Calculated results with some random noise added

| Crystal | Space group | Case | Functional | Remark | Result |
|---|---|---|---|---|---|
| Hf0.5Zr0.5O2 in hafnia's polar orthorhombic form, with Hf and Zr in alternate (001) planes | - | La occupying one Zr site directly beside Y occupying one Zr site | approximate HSE06 | - | 0/-2 charge-state transition energy above the VBM 1.52 eV |
| wurtzite GaN | P63mc | N_i interstitial | approximate HSE06 | - | transition level above valence band (+3/+2) -0.04 eV |
| wurtzite AlN | P63mc | Y on Al's site next to a vacancy of N | approximate HSE06 | at or just beyond a band edge in HSE06 | transition level above valence band (-2/-3) 5.93 eV |
| hexagonal La2O3 | - | nearest-neighbor pair of a vacant lanthanum site and nitrogen at an oxygen site | approximate HSE06 | - | (-3/-4) level measured from the valence band maximum 3.27 eV |
| monoclinic HfO2 | - | complex of F substituting for O and a Hf vacancy | approximate HSE06 | the host may rearrange around F_O–v_Hf(-1) | transition level above valence band (-1/-3) 1.78 eV |
| α-Al2O3 | - | La substituting for Al immediately neighbouring one Si atom in place of a host Al atom | approximate HSE06 | - | (+3/+2) level measured from the valence band maximum 0.05 eV |
| m-ZrO2 | - | Ca_Zr-Si_Zr pair | approximate HSE06 | the host may rearrange around Ca_Zr–Si_Zr(0) | ε(0/-2) referenced to the valence band edge 1.66 eV |
| 2H-WS2 | P63/mmc | Mo at a W site next to the W vacancy | approximate HSE06 | - | transition level above valence band (-1/-2) 0.79 eV |
| 4H-SiC | - | Cl in place of one C atom paired with Sc substituting for Si | approximate HSE06 | - | ε(+1/0) − E_V 2.8 eV |
| rutile SnO2 | P42/mnm | substitutional Zn on the Sn sublattice | approximate HSE06 | - | transition level for +1/0 relative to the VBM 0.56 eV |
| zinc-blende GaAs | - | Be on Ga's site next to Ga on As's site | approximate HSE06 | - | thermodynamic charge transition level (0/-1) from the valence band 0.3 eV |
| beta-Si3N4 | - | nearest-neighbor pair of a missing Si atom and an O_N substitution | approximate HSE06 | the host may rearrange around O_N–v_Si(-1); O_N–v_Si can rearrange into a lower defect | location of ε(-1/-3) above the valence band edge 2.26 eV |
| diamond (C) | - | 1NN complex of the S-on-C substitution with B on the C sublattice | approximate HSE06 | - | ε(0/-1) above the valence band maximum 4.56 eV |
| monoclinic Ga2O3 | - | Cl on O's site next to Sn on Ga's site | approximate HSE06 | at or just beyond a band edge in HSE06 | transition level above valence band (+2/0) 3.99 eV |
| bixbyite Sc2O3 | - | V_O-H_i complex | approximate HSE06 | the atom fills the vacancy | ε(+3/+1) above the valence band maximum 2.17 eV |
| ZrSiO4 | I41/amd | La substituting for Zr with the H_i defect as its nearest neighbour | approximate HSE06 | - | transition level above valence band (+2/0) -0.09 eV |
| alpha-quartz SiO2 | P3221 | nearest-neighbor pair of a Li interstitial and Zr replacing a Si atom | approximate HSE06 | - | position of the +1/0 level above the VBM 6.24 eV |
| zinc-blende AlAs | F-43m | Si_Al-Te_As pair | approximate HSE06 | - | E(+2/0) − E_VBM 1.47 eV |
| bulk 2H-WSe2 | - | vacancy of Se next to a vacancy of W | approximate HSE06 | v_Se–v_W(-3) may not be converged; the host may rearrange around v_Se–v_W(-2) | transition level above valence band (-2/-3) 1.09 eV |
| diamond cubic Si | Fd-3m | Zn_Si-Fe_i complex | approximate HSE06 | at or just beyond a band edge in HSE06 | transition level above valence band (+1/0) 0.11 eV |
| bixbyite Y2O3 | - | nearest-neighbor pair of an O interstitial and Si in place of one Y atom | approximate HSE06 | the host may rearrange around Si_Y–O_i(+3) | +3/+1 level, VBM-referenced 0.88 eV |